Estimates, from a fitted model

# ML-estimated E_g [eV]; ML-estimated bulk modulus [gigapascals]; ML-estimated formation enthalpy [eV per atom]; ML-estimated volume per atom [Å³ per atom]
Cl3N [Pnma], 3.89, 6.8, 0.08, 25.2
S0.9O0.1, 2.67, 9.5, -0.16, 24.6
AsBaLi [P63/mmc], 1.33, 36.7, -1.11, 27.0
Cs0.99Rb0.01Ba2Nb3O10, 3.27, 87, -3.04, 15.37
CdCu2Se4Si, 1.93, 69, -0.48, 22.3
B4BrHg3O7, 3.49, 64, -1.85, 14.25
SiS1.9O0.1, 3.86, 18.4, -0.94, 24.5
Bi0.8As0.2CoO3, 2.13, 90, -1.34, 13.12
YbSnCoO5, 2.78, 162, -2.36, 11.74
MnSiTe, 1.25, 39.1, -0.32, 22.7
I3Rb8S18Zn3, 2.91, 17.8, -0.92, 29.6
Zn0.01Co0.99Cl2, 3.88, 26.1, -1.08, 21.2
EuLa2Se4 [Fddd], 1.56, 61, -2.30, 27.9
SrRe2H2O9, 3.83, 32.0, -1.86, 13.79
As8Pr3 [P-1], 0.53, 66, -0.89, 23.3
Ca3Si0.85Ti0.15O, 0.85, 67, -1.64, 21.1
PbBr1.9F0.1 [Pnma], 3.67, 25.0, -1.02, 29.8
Cs3Sb1.89Bi0.11Cl9, 2.89, 13.6, -1.59, 33.2
La4MnO10Sb2, 2.29, 94, -2.92, 15.65
Ba3F3BiSe3, 1.58, 44.2, -2.61, 25.6
Cd11Hg2Se12Te10Yb6, 1.36, 39.9, -0.97, 29.0
Sr3Sb6Ge4O26, 3.74, 76, -2.04, 13.73
SnRu0.3Nb1.7O6, 2.01, 147, -2.43, 12.21
AgLi3O6Pt2, 1.72, 103, -1.19, 10.53